Compound; Theory; Remark; per-atom formation energy [eV atom⁻¹]
amorphous Si51Al44Ti5 oxide; ML-DFT-r2SCAN; a learned potential made the glass; -3.00
amorphous Al65Se27Ta8 oxide; ML-DFT-r2SCAN; a learned potential made the glass; -2.69
amorphous Si93Y7 oxide; ML-DFT-r2SCAN; a learned potential made the glass; -2.97
amorphous Al44Y33As14Ti9 oxide; ML-DFT-r2SCAN; a learned potential made the glass; -3.21
Ge₀.₂₃As₀.₁₉Te₀.₅₃S₀.₀₅ glass; ML-r2SCAN+D3; a learned potential made the glass; 0.07
La₀.₆₈Si₀.₂₉Y₀.₀₃O₁.₆₄₅ glass; ML-DFT-r2SCAN; a learned potential made the glass; -3.47
Ga₀.₀₃Si₀.₀₇Se₀.₉ glass; ML-r2SCAN+D3; a learned potential made the glass; -0.05
Ga₀.₂₈Si₀.₂Te₀.₁₂Se₀.₄ glass; ML-r2SCAN+D3; a learned potential made the glass; -0.38